Predictions of a model fitted to DFT for materials that may not exist:

We ran ML-r²SCAN on In2 Pd9 Sc1 (space group #123) and found that its estimated band-gap energy is 0.00 eV.
We ran ML-r²SCAN on Hf2NSe2 (space group R-3m) and found that its estimated band-gap energy is 0.00 eV.
When N8 Y7 (space group #2) is calculated with ML-r²SCAN, the estimated band-gap energy is 0.40 eV.
We ran ML-r²SCAN on Ag2Mg2AsO6 (space group C2/m) and found that its estimated band-gap energy is 0.00 eV.
When Al1 B1 Li2 O4 (space group #146) is calculated with ML-r²SCAN, the estimated band-gap energy is 5.61 eV.
We ran ML-r²SCAN on Ni5 Si3 Yb1 (space group #62) and found that its estimated band-gap energy is 0.00 eV.
We ran ML-r²SCAN on VMoW14 (space group Cmmm) and found that its estimated band-gap energy is 0.00 eV.
When Pd2 Rh6 Ru3 (space group #2) is calculated with ML-r²SCAN, the estimated band-gap energy is 0.00 eV.
We ran ML-r²SCAN on La4Ni3Zn (space group Pmm2) and found that its estimated band-gap energy is 0.00 eV.
We ran ML-r²SCAN on Ge4 Hf1 Sb4 Ti3 (space group #51) and found that its estimated band-gap energy is 0.00 eV.
We ran ML-r²SCAN+rVV10 on As3 Ge10 In3 O34 Si1 (space group #2) and found that its estimated band-gap energy is 2.26 eV.
When Fe1 N2 Ti8 (space group #12) is calculated with ML-r²SCAN, the estimated band-gap energy is 0.00 eV.
We ran ML-r²SCAN on Ag7AlS2F2 (space group Imm2) and found that its estimated band-gap energy is 0.00 eV.
When Ni2 O10 P2 Pu1 (space group #12) is calculated with ML-r²SCAN+U, the estimated band-gap energy is 1.20 eV.
We ran ML-r²SCAN on Bi2 Cr1 O6 (space group #14) and found that its estimated band-gap energy is 1.09 eV.
We ran ML-r²SCAN+rVV10 on Bi1 O5 Zn2 (space group #129) and found that its estimated band-gap energy is 0.00 eV.
We ran ML-r²SCAN on Ba2 Pd5 Si4 (space group #69) and found that its estimated band-gap energy is 0.00 eV.
When Ir1 Ni6 (space group #15) is calculated with ML-r²SCAN, the estimated band-gap energy is 0.00 eV.
When O1 Ti3 Zn2 (space group #8) is calculated with ML-r²SCAN, the estimated band-gap energy is 0.00 eV.
When Mn1 Pd1 Rh1 Zn1 (space group #160) is calculated with ML-r²SCAN, the estimated band-gap energy is 0.00 eV.
When As1 Ni1 Sc2 (space group #11) is calculated with ML-r²SCAN, the estimated band-gap energy is 0.00 eV.
When Al1 N5 Na2 S1 Si3 (space group #144) is calculated with ML-r²SCAN, the estimated band-gap energy is 4.15 eV.
We ran ML-r²SCAN on Bi1 Ca3 Ce1 P5 Ta7 (space group #26) and found that its estimated band-gap energy is 0.00 eV.
When PTe2Zn6 (space group C2/m) is calculated with ML-vdW-DF-cx, the estimated band-gap energy is 0.00 eV.